Estimates from a network trained on simulations for known or invented materials (not calculations)

Task: estimate the ML-r2SCAN result for the Y-Pd-Sc-In compound Y₃Pd₂ScIn₃ (P-62m, hexagonal).
Answer: E_form (SOC) -0.82 eV atom⁻¹

Task: estimate the ML-r2SCAN result for SrTi3Au5 (P63/mmc).
Answer: E_form (SOC) -0.51 eV atom⁻¹

Q: What does ML-r²SCAN+rVV10 give for Sr₂YS₄ (strontium yttrium sulfide) (Pbam, orthorhombic)?
A: The E_form (SOC) is -2.22 eV atom⁻¹.

Q: What does ML-r²SCAN+rVV10 give for BiMgGaS₄ (bismuth magnesium gallium sulfide) (P4/nnc, tetragonal)?
A: The E_form (SOC) is -0.78 eV atom⁻¹.

Q: What does ML-r2SCAN give for CaGeIrTe₆ (P-31c, trigonal)?
A: The E_form (SOC) is -0.42 eV atom⁻¹.

Q: What does ML-r2SCAN give for AgMoPd₄Pt₃W (C2/m, monoclinic)?
A: The E_form (SOC) is -0.17 eV atom⁻¹.

Task: estimate the ML-r2SCAN result for Sc₆CrInCu₂Pd₂ (Immm, orthorhombic).
Answer: E_form (SOC) -0.44 eV atom⁻¹

Q: What does ML-r2SCAN give for the Cu-Ga-Sn compound Cu₄GaSn (Imma, orthorhombic)?
A: The E_form (SOC) is 0.02 eV atom⁻¹.

Q: What does ML-r²SCAN+U give for Au₂ZrTiO₅ (gold zirconium titanium oxide) (R-3m, rhombohedral)?
A: The E_form (SOC) is -2.29 eV atom⁻¹.

Task: estimate the ML-r2SCAN result for Ba₃PaTi₂O₉ (barium protactinium titanium oxide) (P-3m1, trigonal).
Answer: E_form (SOC) -3.44 eV atom⁻¹

Q: What does ML-r2SCAN give for the Hf-Mg-Mo-Zn compound HfMgMoZn (P4mm, tetragonal)?
A: The E_form (SOC) is -0.06 eV atom⁻¹.

Task: estimate the ML-r²SCAN+rVV10 result for Tl₂GaCl₅ (thallium gallium chloride) (I4mm, tetragonal).
Answer: E_form (SOC) -1.31 eV atom⁻¹

Q: What does ML-r²SCAN+rVV10 give for Ba₂Ag₁₂SnS₁₃ (barium silver tin sulfide) (P2₁/m, monoclinic)?
A: The E_form (SOC) is -0.50 eV atom⁻¹.

Task: estimate the ML-r2SCAN result for NbTiCGe (P-6m2).
Answer: E_form (SOC) -0.72 eV atom⁻¹

Q: What does ML-r²SCAN+rVV10 give for Sr₂Pd₄SnSb₃ (strontium palladium tin antimonide) (P-4m2, tetragonal)?
A: The E_form (SOC) is -0.81 eV atom⁻¹.

Task: estimate the ML-r2SCAN result for Zr2NbZn (P4/mmm).
Answer: E_form (SOC) -0.09 eV atom⁻¹